1. Ga2Cs2Te5 [C2/c, no. 15], at 300 K: ML-r²SCAN+rVV10 isotope-pure lattice thermal conductivity (LTC) 0.34 W/(m·K)
2. NiCo2As2O8 [P21/c, no. 14], at 300 K: ML-r²SCAN+U isotope-pure lattice thermal conductivity (LTC) 6.6 W/(m·K)
3. SnInI4 [P1, no. 1], at 300 K: ML-DFT-r2SCAN isotope-pure lattice thermal conductivity (LTC) 0.248 W/(m·K)
4. CuBaSe2 [P21/c, no. 14], at 300 K: ML-r²SCAN+rVV10 isotope-pure lattice thermal conductivity (LTC) 0.79 W/(m·K)
5. Fe4Cu3DyO12 [Im-3, no. 204], at 300 K: ML-r²SCAN+U isotope-pure lattice thermal conductivity (LTC) 3.01 W/(m·K)
6. Fe3CoGePbO8 [P21/m, no. 11], at 300 K: ML-r²SCAN+U isotope-pure lattice thermal conductivity (LTC) 3.4 W/(m·K)
7. K3P6N11 [P4132, no. 213], at 300 K: ML-DFT-r2SCAN isotope-pure lattice thermal conductivity (LTC) 2.44 W/(m·K)
8. inverse perovskite Sr3GeO [Pnma, no. 62]: ML-r²SCAN+rVV10 isotopically pure average lattice thermal conductivity at room temperature (r2SCAN, BTE) 2.09 W/(m·K)
9. ScMnKS3 [Cmcm, no. 63], at 300 K: ML-r²SCAN+rVV10 isotope-pure lattice thermal conductivity (LTC) 2.45 W/(m·K)
10. ScOBr [R-3m], at 300 K: ML-DFT-r2SCAN isotope-pure lattice thermal conductivity (LTC) 9.7 W/(m·K)
11. Ga3LaBaO7 [Cmm2, no. 35]: ML-DFT-r2SCAN isotopically pure average lattice thermal conductivity at room temperature (r2SCAN, BTE) 1.76 W/(m·K)
12. P2Te3 [C2/m], temperature: 300: ML-r²SCAN+rVV10 isotopically pure average lattice thermal conductivity at room temperature (r2SCAN, BTE) 1.43 W/(m·K)